Estimated by a model fitted to DFT

beta-Si3N4, single O atom replacing N as a nearest neighbour of the Ga_N substitutional defect by ML-estimated HSE06 -> pair binding energy at total charge -2 0.67 eV
β-Ga2O3, Ge on Ga's site next to interstitial Cu by surrogate HSE06 (remark: shallow levels aren't counted) -> position of the +2/0 level above the VBM 3.64 eV
HfZrO4 (space group Pc), Ca_Hf-W_Hf pair, an ordered alloy by ML-predicted HSE06 -> binding energy, neutral complex from neutral partners 5.14 eV
SiC, interstitially diffusing W with charge +2, 3C by estimated r2SCAN -> long-range migration barrier 2.07 eV
wurtzite ZnO, Co_i, q = +1 by ML-r2SCAN -> diffusion barrier 0.75 eV
zircon, ZrSiO4, Zr_O-V_O complex by estimated HSE06 -> complex binding energy for total charge -3 1.47 eV
InGaZnO4 (space group P2/m), Ca substituting for Ga next to a W_In substitution, an ordered alloy by ML-HSE06 (remark: shallow levels aren't counted) -> +2/+1 level, VBM-referenced 2.36 eV
monoclinic HfO2 (space group P21/c), complex of a missing hafnium atom and an oxygen atom at an interstitial site by ML-estimated HSE06 (remark: shallow levels aren't counted) -> energy of the -2/-4 transition below the conduction band bottom 3.22 eV
bixbyite diindium trioxide, pair made of a substitutional P impurity at the In site and interstitial vanadium by ML-predicted HSE06 (remark: shallow levels aren't counted) -> (5+/3+) level relative to the valence band maximum 1.39 eV
monoclinic ZrO2, single O interstitial immediately neighbouring one C atom in place of a host O atom by ML-estimated HSE06 -> defect-pair binding energy for C_O(+4) + O_i(-2) → C_O–O_i(+2) 4.17 eV
wurtzite AlN (space group P63mc), Fe_Al substitution next to a Fe_Al substitution by surrogate HSE06 -> binding energy, neutral complex from neutral partners 0.2 eV
diamond cubic Si (space group Fd-3m, #227), pair made of an interstitial Li atom and an interstitial vanadium atom by ML-predicted HSE06 -> E_bind ((Li_i-vanadium_i)[0] from Li_i[+] + vanadium_i[0] + e⁻, positive = bound) 0.65 eV
GaSb, substitutional Cd on the Ga sublattice diffusing with a Ga vacancy carrying total charge 0, zinc-blende by surrogate r2SCAN -> kinetic barrier to long-range diffusion 1.72 eV
zircon-type HfSiO4, Ga at a Hf site paired with Ge substituting for Hf by ML-predicted HSE06 (remark: shallow levels aren't counted) -> +1/0 level, VBM-referenced 0.33 eV
zinc-blende GaAs (space group F-43m), interstitial K next to interstitial vanadium (V, which isn't a vacancy) by estimated hybrid DFT (HSE06) -> pairing energy for (K$_{\mathrm{i}}$-vanadium$_{\mathrm{i}}$)[0] from K$_{\mathrm{i}}$[+1] + vanadium$_{\mathrm{i}}$[0] + e⁻ (energy released on pairing) 0.28 eV
BN (space group F-43m), nearest-neighbor pair of magnesium replacing a boron atom and carbon substituting for nitrogen by ML-HSE06 -> complex binding energy, C_N(-1) + Mg_B(-1) → C_N–Mg_B(-2) -1.83 eV
germanium, Bi on Ge's site next to interstitial Be by ML-estimated HSE06 -> binding energy (positive if they attract) (Fermi level at mid-gap) 0.42 eV
alpha-GaN, interstitial Be next to interstitial Be by estimated HSE06 -> complex binding energy for total charge +4 -1.53 eV
C (space group Fd-3m), +4 state of Si in interstitial configuration, diamond-cubic by surrogate r2SCAN -> migration barrier 2.97 eV
α-quartz SiO2 (space group P3221), 1NN complex of an extra Li atom between lattice sites with the Sb-on-Si substitution by ML-estimated HSE06 -> binding energy of the +2 complex -1.1 eV
rock-salt MgO, Co_i defect directly beside Fe on the Mg sublattice by ML-predicted HSE06 -> binding energy of the +1 complex 0.5 eV
zinc-blende InP (space group F-43m), Ta_In substitution next to a chlorine interstitial by surrogate HSE06 -> reaction energy gain for Ta_In(+1) + Cl_i(-1) → Ta_In–Cl_i(0) 0.82 eV
anatase TiO2, complex of Mn in place of one Ti atom and substitutional Nb on the Ti sublattice by surrogate HSE06 (remark: shallow levels aren't counted) -> transition level for +2/+1 relative to the VBM 1.22 eV
α-Al2O3, complex of As in place of one O atom and Cl on the O site by surrogate HSE06 (remark: shallow levels aren't counted) -> CBM-referenced depth of ε(0/-2) 0.21 eV
wurtzite BeO, Br in interstitial configuration [-1] by estimated HSE06 -> migration energy 1.89 eV
hexagonal La2O3, In_La-Li_i complex by ML-predicted HSE06 (remark: shallow levels aren't counted) -> energy of the +1/-1 transition above the valence band top 4.52 eV
zinc-blende SiGe, Pd on the Ge site next to a H interstitial, an ordered alloy by surrogate HSE06 (remark: shallow levels aren't counted) -> distance of the -1/-2 level below the conduction band 0.02 eV
CuAu-I ordered InGaAs2 (space group P-4m2), Nb_In substitutional defect and the S-on-As substitution side by side, an ordered alloy by ML-predicted HSE06 -> E_B (neutral) 0.27 eV
2H-MoS2 (space group P63/mmc), N_i defect and O at a site normally held by S side by side by estimated HSE06 -> defect-pair binding energy for O_S(0) + N_i(-1) → O_S–N_i(-1) 0.48 eV
bixbyite Y2O3, extra, interstitial N atom beside substitutional N on the O sublattice by surrogate HSE06 -> binding energy (positive if they attract) (N_O(-1) + N_i(-3) → N_O–N_i(-4)) -0.76 eV
bulk 2H-WSe2, vacancy on the Se sublattice and the Ti-on-W substitution side by side by estimated HSE06 -> binding energy for E_F pinned at the valence band's top 0.38 eV
rutile SnO2 (space group P42/mnm), Li on the Sn site paired with a Sb_Sn substitution by ML-estimated HSE06 (remark: shallow levels aren't counted) -> transition level above valence band (0/-1) 0.98 eV